Estimates, from a fitted model

# ML-estimated formation enthalpy [eV/atom]; ML-estimated compression modulus [GPa]; ML-estimated hardness [HV]; ML-estimated modulus of elasticity [GPa]; ML-estimated thermal conductivity λ [W m⁻¹ K⁻¹]
O9Si4Sr = -3.21 130 1022 170 2.5
MnCoSi2O6 = -2.58 110 813 150 3.6
Li3Mn9N8Tl = -0.50 110 652 160 6.5
vanadium monohydride (VH) = -0.20 160 730 210 43
Na9CoAs4 = -0.49 28 222 38 1.3
GaS2 = -0.74 30 289 49 4.1
Ni9Co2 = -0.03 190 120 230 130
Zr9S4O3 = -2.03 150 793 180 6.7
Pd3Si7 = -0.30 140 921 130 22
CdP = -0.17 66 298 79 2.3
Au2Br18Pd3 = -0.24 15 81 17 1.0
molybdenum(VI) sulfide (MoS3) = -0.64 35 265 57 7.9
P42/mnm CoMg3 = -0.02 60 294 79 21
BrHg2 = -0.34 22 36.7 22 0.63
cerium monocarbide (CeC) = -0.47 90 682 100 11
MgO8 = -0.52 17 257 39 2.9
BiSe0.01S0.99I = -0.40 23 75 31 0.74
F3LiZn = -2.86 79 255 100 3.6
AgRbSe = -0.79 28 58 37 0.9
Au2Ca3 = -0.65 43 167 41 29
Cd3HC5N9 = 0.09 63 346 58 3.1
LaNi = -0.27 53 160 39 19
H4NbO4Re = -1.38 54 407 80 3.5
LaN6 = -0.07 48 236 51 3.1
OsTl2 = 0.35 79 200 90 10
CsLiS2 = -1.17 18 122 24 0.9
AuAs2 = -0.02 100 487 100 15
Ba7In6P2O13 = -2.27 90 581 110 1.8
lithium metathiogermanate (Li2GeS3) = -1.04 37 247 44 4.2
AuGe4 = 0.05 80 265 68 19
Ga5In3 = -0.03 51 121 40 48
NdNi0.6Co0.4In = -0.43 75 434 90 5.8